Rough figures, taken from calculations and perturbed at random

At the approximate HSE06 level, substitutional F on the O site adjacent to substitutional Ti on the Hf site in polar orthorhombic HfO2 shows a binding energy (positive if they attract) (F_O(+1) + Ti_Hf(0) → F_O–Ti_Hf(+1)) of 0.02 eV.

According to approximate HSE06, substitutional niobium on the zirconium sublattice next to an oxygen vacancy in monoclinic ZrO2 has a transition level above valence band (+1/0) of 3.95 eV.

According to approximate HSE06, As on N's site next to As on N's site in wurtzite GaN has a position of the +1/0 level above the VBM of 1.42 eV.